Q: What does ML-r2SCAN+rVV10 give for rhombohedral B3 S1 Se3 (R-3, rhombohedral) (remark: without LO-TO splitting)?
A: The highest phonon wavenumber at q = 0 (without LO–TO splitting) is 921 cm^-1.

Task: estimate the ML-r2SCAN result for Na2MgNbInF10 (P1) (remark: without LO-TO splitting).
Answer: highest phonon wavenumber at q = 0 (without LO–TO splitting) 630 cm^-1

Q: What does ML-HSEsol give for Sr5Mn2SnBr16 (Cm) (remark: without LO-TO splitting)?
A: The highest phonon wavenumber at q = 0 (without LO–TO splitting) is 205 cm^-1.

Task: estimate the ML-r2SCAN result for hexagonal Ge1 Sn1 (P6/mmm, hexagonal) (remark: without LO-TO splitting).
Answer: highest phonon wavenumber at q = 0 (without LO–TO splitting) 224 cm^-1

Q: What does ML-PBEsol+U give for Ba2SrReO6 (P-1) (remark: without LO-TO splitting)?
A: The highest phonon wavenumber at q = 0 (without LO–TO splitting) is 789 cm^-1.

Task: estimate the ML-r2SCAN result for triclinic Ag1 Cu6 F14 Li1 (P-1, triclinic) (remark: without LO-TO splitting).
Answer: highest phonon wavenumber at q = 0 (without LO–TO splitting) 548 cm^-1

Q: What does ML-r2SCANh give for monoclinic Ba1 O10 Te3 (P2_1/c, monoclinic) (remark: without LO-TO splitting)?
A: The highest phonon wavenumber at q = 0 (without LO–TO splitting) is 865 cm^-1.

Task: estimate the ML-r2SCAN+rVV10 result for trigonal O6 P2 U1 (P-3c1, trigonal) (remark: without LO-TO splitting).
Answer: highest phonon wavenumber at q = 0 (without LO–TO splitting) 1161 cm^-1